- Lu₃Si₅/GaN (0001̄) interface: ML-r²SCAN specific interfacial energy 0.0 J/m2
- ScAl₃/Si (111) interface, with Ir segregated at the interface: ML-r²SCAN specific interfacial energy 0.1 J/m2
- CuGa₂/AlN (101̄0) interface: ML-r²SCAN specific interfacial energy 1.7 J/m2
- TiB₂/Si (110) interface, with Sr segregated at the interface: ML-r²SCAN specific interfacial energy 1.6 J/m2
- ZrVSi/GaSb (001) interface: ML-r²SCAN specific interfacial energy 0.4 J/m2
- Pt₅Ga₃/Si (001) interface, with Sn segregated at the interface: ML-r²SCAN specific interfacial energy 0.0 J/m2
- Au₂Bi/3C-SiC (001) interface: ML-r²SCAN specific interfacial energy 1.0 J/m2
- Re₃B/Ge (110) interface: ML-r²SCAN specific interfacial energy 1.7 J/m2
- TiRe on Ge(110): ML-r²SCAN specific interfacial energy 0.4 J/m2
- ZrGe2 on AlAs(110): ML-r²SCAN specific interfacial energy 0.8 J/m2
- Er₅Si₃/Si (110) interface, with N segregated at the interface: ML-r²SCAN specific interfacial energy -0.2 J/m2
- ReSi/AlN (0001̄) interface: ML-r²SCAN specific interfacial energy 2.3 J/m2
- Cu2Sb on Cd2SeTe(110): ML-r²SCAN specific interfacial energy 0.5 J/m2
- Hf₂Ga₃/AlGaAs₂ (110) interface: ML-r²SCAN specific interfacial energy 0.9 J/m2
- Lu₅Si₃/Si (001) interface, with F segregated at the interface: ML-r²SCAN specific interfacial energy -0.3 J/m2
- Nb3Ga on ZnTe(001): ML-r²SCAN specific interfacial energy 0.8 J/m2
- TiRe/α-Ga₂O₃ (0001) interface: ML-r²SCAN specific interfacial energy -1.0 J/m2
- LaB₆/GaN (0001̄) interface: ML-r²SCAN specific interfacial energy 1.8 J/m2
- YGe/GaAs (110) interface: ML-r²SCAN specific interfacial energy -0.5 J/m2
- NiSb2 on 3C-SiC(110): ML-r²SCAN specific interfacial energy 2.2 J/m2
- RhSi/Ga₂AsP (001) interface: ML-r²SCAN specific interfacial energy 1.3 J/m2
- Ta2B on AlN(0001): ML-r²SCAN specific interfacial energy 3.0 J/m2
- ErGa₃/GaN (0001̄) interface: ML-r²SCAN specific interfacial energy 0.8 J/m2
- Zr₂Ga/CdSe (0001) interface: ML-r²SCAN specific interfacial energy -0.6 J/m2
- PtGa₂/GaN (0001̄) interface: ML-r²SCAN specific interfacial energy 1.5 J/m2
- NbPd3 on AlSb(001): ML-r²SCAN specific interfacial energy -0.1 J/m2
- Hf₃Si₂/ZnO (101̄0) interface: ML-r²SCAN specific interfacial energy -2.0 J/m2
- Au₃In/SiGe (001) interface: ML-r²SCAN specific interfacial energy 0.4 J/m2
- ScAs on Ge(001): ML-r²SCAN specific interfacial energy 1.0 J/m2
- TaV₂/CdS (101̄0) interface: ML-r²SCAN specific interfacial energy -0.1 J/m2
- TiTe/GaAs (110) interface: ML-r²SCAN specific interfacial energy 0.2 J/m2
- V₃B₂/InAlAs₂ (001) interface: ML-r²SCAN specific interfacial energy 1.5 J/m2